Estimates for ideal, clean interfaces

{"formula": "R-3m RbDyO2(0001) on Pnma TaVO5(010)", "xc": "estimated r²SCAN+rVV10", "interface separation energy [J/m²]": 0.6}
{"formula": "TiS2 (0001) [P-3m1] covered by Rh (110) [Fm-3m]", "xc": "estimated r²SCAN+rVV10", "remark": "this method failed a lab check: work of separation", "interface separation energy [J/m²]": 2.1}
{"formula": "CaS (100) [Fm-3m] covered by PtGe2 (101) [Pnnm]", "xc": "estimated r²SCAN+rVV10", "remark": "this method failed a lab check: work of separation", "interface separation energy [J/m²]": 0.7}
{"formula": "Cmcm CaAg(010) on Cmcm TiSi2(010)", "xc": "estimated r²SCAN+rVV10", "interface separation energy [J/m²]": 1.8}
{"formula": "Ca4P2O (101) [I4/mmm] covered by Ni3Sn4 (20-1) [C2/m]", "xc": "estimated r²SCAN+rVV10", "remark": "this method failed a lab check: work of separation", "interface separation energy [J/m²]": 1.2}
{"formula": "P-3m1 Sc2C(01-11) on F-43m CdSe(110)", "xc": "estimated r²SCAN+rVV10", "remark": "this method failed a lab check: work of separation", "interface separation energy [J/m²]": 1.8}
{"formula": "Li2Te (111) [Fm-3m] covered by MoTe2 (0001) [P6_3/mmc]", "xc": "estimated r²SCAN+rVV10", "interface separation energy [J/m²]": 0.3}
{"formula": "Fm-3m CsH(110) on I-42d CuInS2(110)", "xc": "estimated r²SCAN+rVV10", "interface separation energy [J/m²]": 1.1}
{"formula": "ZrSiO4 (100) [I4_1/amd] covered by GaSe (0001) [P-6m2]", "xc": "estimated r²SCAN+rVV10", "interface separation energy [J/m²]": 0.3}
{"formula": "Nb (111) [Im-3m] covered by ScSi (010) [Cmcm]", "xc": "estimated r²SCAN+rVV10", "interface separation energy [J/m²]": 3}
{"formula": "Rb2Te (111) [Fm-3m] covered by InSiTe3 (0001) [P-31m]", "xc": "estimated r²SCAN+rVV10", "interface separation energy [J/m²]": 0.3}
{"formula": "P2/c ScNbO4(010) on Pna21 CdP2(010)", "xc": "estimated r²SCAN+rVV10", "interface separation energy [J/m²]": 0.6}
{"formula": "LaMg3 (100) [Fm-3m] covered by Ta3AlC2 (0001) [P6_3/mmc]", "xc": "estimated r²SCAN+rVV10", "interface separation energy [J/m²]": 2.5}
{"formula": "Fm-3m HoTe(100) on I-42d CdSiAs2(101)", "xc": "estimated r²SCAN+rVV10", "remark": "this method failed a lab check: work of separation", "interface separation energy [J/m²]": 0.7}
{"formula": "NaF (100) [Fm-3m] covered by Ru5Si3 (010) [Pbam]", "xc": "estimated r²SCAN+rVV10", "remark": "this method failed a lab check: work of separation", "interface separation energy [J/m²]": 0.5}
{"formula": "AgCuS (001) [Cmcm] covered by NiSb (10-10) [P6_3/mmc]", "xc": "estimated r²SCAN+rVV10", "remark": "this method failed a lab check: work of separation", "interface separation energy [J/m²]": 1.3}
{"formula": "In (001) [I4/mmm] covered by Sr3SnO (100) [Pm-3m]", "xc": "estimated r²SCAN+rVV10", "interface separation energy [J/m²]": 1.2}
{"formula": "Al(111) on TaC(001) (rock salt structure)", "xc": "estimated r²SCAN+rVV10", "remark": "this method has passed no lab check, and failed one on pairs that react", "work of interfacial separation per unit area [J/m²]": 1.8}
{"formula": "FeRh (100) [Pm-3m] covered by MoB (001) [I4_1/amd]", "xc": "estimated r²SCAN+rVV10", "interface separation energy [J/m²]": 5.2}
{"formula": "Zr (10-11) [P6_3/mmc] covered by YSi2 (10-10) [P6/mmm]", "xc": "estimated r²SCAN+rVV10", "interface separation energy [J/m²]": 3.7}
{"formula": "Hf (0001) [P6_3/mmc] covered by IrGe4 (0001) [P3_121]", "xc": "estimated r²SCAN+rVV10", "interface separation energy [J/m²]": 4}
{"formula": "Tl (10-11) [P6_3/mmc] covered by SrPd5 (10-10) [P6/mmm]", "xc": "estimated r²SCAN+rVV10", "interface separation energy [J/m²]": 2.7}
{"formula": "Nb2GaC (0001) [P6_3/mmc] covered by NbB2 (10-11) [P6/mmm]", "xc": "estimated r²SCAN+rVV10", "interface separation energy [J/m²]": 4.6}
{"formula": "Pm-3m LuMg(110) on F-43m ZnTe(110)", "xc": "estimated r²SCAN+rVV10", "remark": "this method failed a lab check: work of separation", "interface separation energy [J/m²]": 1.6}